Surrogate-model predictions

Task: estimate the ML-HSE06 result for the niobium–magnesium complex (Nb_Zr–Mg_Zr) in monoclinic ZrO2.
Answer: binding energy (positive if they attract) (Fermi level at mid-gap) 0.55 eV

Task: estimate the ML-estimated HSE06 result for the oxygen–copper complex (O_i–Cu_i) in monoclinic Ga2O3 (remark: shallow levels aren't counted).
Answer: transition level above valence band (0/-1) 2.83 eV

Task: estimate the ML-estimated HSE06 result for Sn on Ge's site next to interstitial F in diamond-cubic Ge (Fd-3m) (remark: shallow levels aren't counted).
Answer: transition level above valence band (+1/-1) 0.12 eV

Task: estimate the estimated HSE06 result for Ti on Zr's site next to interstitial H in HfZrO4 (Pc) (an ordered alloy) (remark: shallow levels aren't counted).
Answer: transition level above valence band (+1/0) 3.48 eV

Task: estimate the ML-HSE06 result for As on N's site next to S on N's site in wurtzite AlN (P63mc).
Answer: binding energy (positive if they attract) (between neutral defects) 0.08 eV

Q: What does ML-estimated HSE06 give for the tantalum–niobium complex (Ta_Hf–Nb_Hf) in monoclinic HfO2 (#14)?
A: The binding energy (positive if they attract) (Nb_Hf(+1) + Ta_Hf(+1) → Nb_Hf–Ta_Hf(+2)) is -0.15 eV.

Task: estimate the surrogate HSE06 result for antimony diffusing interstitially in zincblende GaP (q=+3).
Answer: migration barrier 1.64 eV

Task: estimate the ML-predicted HSE06 result for the selenium–magnesium complex (Se_N–Mg_Si) in beta-Si3N4.
Answer: binding energy (positive if they attract) (Fermi level at mid-gap) 1.66 eV